cubic VH2(111)/fcc Pd(111) interface
functional: ML-r2SCAN+rVV10
contact potential difference Φ(VH2) − Φ(Pd): -0.77 eV

P21/m Nb2Se3(10-1) on P-6m2 MoP(10-11)
functional: ML-r2SCAN+rVV10
contact potential difference Φ(Nb2Se3) − Φ(MoP): 0.44 eV

hexagonal Mg(0001)/α-Ti3SiC2(10-12) interface, fit 3
functional: ML-r2SCAN+rVV10
contact potential difference Φ(Mg) − Φ(Ti3SiC2): -0.50 eV

orthorhombic Nb2B3(010)/hexagonal Mg(0001) interface
functional: ML-r2SCAN+rVV10
contact potential difference Φ(Nb2B3) − Φ(Mg): 0.25 eV

hexagonal C(0001)/tetragonal VNi3(112) interface
functional: ML-r2SCAN+rVV10
contact potential difference Φ(C) − Φ(VNi3): -0.88 eV

orthorhombic V2C(010)/cubic CoSi2(111) interface
functional: ML-r2SCAN+rVV10
contact potential difference Φ(V2C) − Φ(CoSi2): -1.58 eV

hexagonal Ti2InN(0001)/L12 Ni3Si(111) interface, fit 3
functional: ML-r2SCAN+rVV10
contact potential difference Φ(Ti2InN) − Φ(Ni3Si): -0.36 eV

monoclinic Ni3Sn4(001)/hexagonal TaS2(0001) interface
functional: ML-r2SCAN+rVV10
contact potential difference Φ(Ni3Sn4) − Φ(TaS2): -1.70 eV

fluorite-type NiSi2(110)/orthorhombic Ru5Si3(010) interface, fit 2
functional: ML-r2SCAN+rVV10
contact potential difference Φ(NiSi2) − Φ(Ru5Si3): 0.01 eV

α-Al(110)/cubic Laves phase ScNi2(111) interface, fit 2
functional: ML-r2SCAN+rVV10
contact potential difference Φ(Al) − Φ(ScNi2): -0.31 eV

fcc Rh(111)/kagome CoSn(20-21) interface
functional: ML-r2SCAN+rVV10
contact potential difference Φ(Rh) − Φ(CoSn): 0.73 eV

cubic NdSe(100)/rhombohedral Bi(0001) interface
functional: ML-r2SCAN+rVV10
contact potential difference Φ(NdSe) − Φ(Bi): -1.56 eV

Fm-3m ScB12(111) on Pbam Ti9Se2(010)
functional: ML-r2SCAN+rVV10
contact potential difference Φ(ScB12) − Φ(Ti9Se2): 1.95 eV

Fm-3m PrH2(111) on P-6m2 NbN(10-10), fit 2
functional: ML-r2SCAN+rVV10
contact potential difference Φ(PrH2) − Φ(NbN): -2.74 eV

1T-PdTe2(0001)/rhombohedral Bi(0001) interface
functional: ML-r2SCAN+rVV10
contact potential difference Φ(PdTe2) − Φ(Bi): 0.77 eV

cubic ZrRh3(100)/tetragonal MnAl(001) interface
functional: ML-r2SCAN+rVV10
contact potential difference Φ(ZrRh3) − Φ(MnAl): 0.89 eV

orthorhombic Ti3B4(001)/cubic Laves phase NdPt2(111) interface, fit 4
functional: ML-r2SCAN+rVV10
contact potential difference Φ(Ti3B4) − Φ(NdPt2): -0.24 eV

Fm-3m Ag(111) on Fd-3m YIr2(111)
functional: ML-r2SCAN+rVV10
contact potential difference Φ(Ag) − Φ(YIr2): 0.91 eV

Im-3m Li(111) on I4/mmm HfH2(101)
functional: ML-r2SCAN+rVV10
contact potential difference Φ(Li) − Φ(HfH2): -0.87 eV

Fm-3m ThP(100) on Im-3m W(111), fit 4
functional: ML-r2SCAN+rVV10
contact potential difference Φ(ThP) − Φ(W): -1.41 eV

hexagonal Hf(10-10)/monoclinic TaAs2(10-1) interface, fit 2
functional: ML-r2SCAN+rVV10
contact potential difference Φ(Hf) − Φ(TaAs2): -1.12 eV

orthorhombic TiGe2(010)/rutile RuO2(110) interface
functional: ML-r2SCAN+rVV10
contact potential difference Φ(TiGe2) − Φ(RuO2): -1.04 eV

bcc Mo(110)/hexagonal Zn(0001) interface, fit 2
functional: ML-r2SCAN+rVV10
contact potential difference Φ(Mo) − Φ(Zn): 0.49 eV

tetragonal MnIr(112)/B2 PrMg(111) interface, fit 3
functional: ML-r2SCAN+rVV10
contact potential difference Φ(MnIr) − Φ(PrMg): 1.76 eV

CsCl-type PrHg(110)/cubic LaTe(100) interface
functional: ML-r2SCAN+rVV10
contact potential difference Φ(PrHg) − Φ(LaTe): 0.56 eV

tetragonal TiSb2(110)/fcc Cu(111) interface
functional: ML-r2SCAN+rVV10
contact potential difference Φ(TiSb2) − Φ(Cu): -0.24 eV

cubic LuMg(110)/orthorhombic Co2Si(100) interface
functional: ML-r2SCAN+rVV10
contact potential difference Φ(LuMg) − Φ(Co2Si): -0.25 eV

orthorhombic Cu3Sn(100)/hexagonal Yb3Si5(10-10) interface
functional: ML-r2SCAN+rVV10
contact potential difference Φ(Cu3Sn) − Φ(Yb3Si5): 0.71 eV

C49 ZrSi2(010)/cubic Ir3Ge7(100) interface
functional: ML-r2SCAN+rVV10
contact potential difference Φ(ZrSi2) − Φ(Ir3Ge7): -0.70 eV

hexagonal NbB2(0001)/hexagonal NbN(10-11) interface, fit 2
functional: ML-r2SCAN+rVV10
contact potential difference Φ(NbB2) − Φ(NbN): 1.52 eV

α-Al(111)/hexagonal MoC(11-20) interface, fit 3
functional: ML-r2SCAN+rVV10
contact potential difference Φ(Al) − Φ(MoC): -0.24 eV

cubic Pd13Te3(111)/antiperovskite Ti3InN(111) interface, fit 2
functional: ML-r2SCAN+rVV10
contact potential difference Φ(Pd13Te3) − Φ(Ti3InN): 0.16 eV